# Neural-network predictions for materials that may not exist (not simulated directly)

RbLi2Fe2B3O9 (P2/c) by ML-DFT-r2SCAN => vibrational contribution to the free energy at 100 K 92.1 meV atom⁻¹
LiZr2Si4Ni7 (I4/mcm) by ML-DFT-r2SCAN => vibrational contribution to the free energy at 100 K 42.7 meV atom⁻¹
Ni4ZnCe (F-43m) by ML-DFT-r2SCAN => vibrational contribution to the free energy at 100 K 25.7 meV atom⁻¹
Mn3SnO8 (Immm) by ML-DFT-r2SCAN => vibrational contribution to the free energy at 100 K 78.2 meV atom⁻¹